Surrogate-model predictions

Crystal; Functional; Work of separation [J/m²]
Pm-3m HoTl(100) on P4/mmm CuAu(001); ML-predicted r²SCAN+rVV10; 3.54